* Zn4HfN4 (Pnnm): ML-DFT-r2SCAN m_h* 1.13 m_0
* Na2CuSiO4 (No. 84): ML-r2SCAN+U m_h* 9.7 m_0
* CuTa2O6 (P-1): ML-DFT-r2SCAN m_h* 6.0 m_0
* H18PdC35N7O4F13 (No. 14): ML-r2SCAN+rVV10 m_h* 9.8 m_0